Approximate values: calculated results with some random noise added.

The unrelaxed work of adhesion obtained with approximate r2SCAN+rVV10 for 1L-PbI2/ZrN(100) (remark: the sheet didn't stay whole) is about 1.7 J/m².
Note that the approximate DFT-r2SCAN unrelaxed W_sep for the Al2O3–Pt3Bi interface (remark: a learned potential made the glass) is about 0.4 J/m².
Estimated unrelaxed W_sep for the Al2O3–Ir3W interface (remark: a learned potential made the glass) (approximate DFT-r2SCAN): about 2.08 J/m².
Q: What is the approximate DFT-r2SCAN unrelaxed W_sep for the Al2O3–largely disordered Cu3Ba interface, with 4.5 O/nm² at the interface (remark: a learned potential made the glass)? A: about 1.76 J/m².
Within approximate r2SCAN+rVV10, the unrelaxed work of adhesion for 1L-SnS2/Td-WTe2 comes to 0.6 J/m².
Property: unrelaxed W_sep; system: the HfO2–crystalline ZrN interface, with 4.5 O/nm² at the interface (remark: a learned potential made the glass); approximate DFT-r2SCAN value: 4.89 J/m².
